# Surrogate-model predictions for known or invented materials (not simulated directly)

- amorphous Si62Sr25B13 oxynitride with 58% N: ML-r2SCAN+rVV10 (remark: a learned potential made the glass) Young's modulus 103 GPa
- amorphous Ca₇₃Cu₁₁Mg₁₆: ML-DFT (r2SCAN) (remark: a learned potential made the glass) density 2.08 g/cm³